# ML estimates for known or invented materials

ML-r2SCAN predicts that YMoN3 (Pm, no. 6) has a highest zone-center longitudinal optical phonon frequency of 952 1/cm.